Surrogate-model predictions

| Compound | Theory | Work of separation [J/m²] |
|---|---|---|
| Pnnm Zr2Se(010) on P63/mmc Dy(0001) | ML-predicted r2SCAN+rVV10 | 2.51 |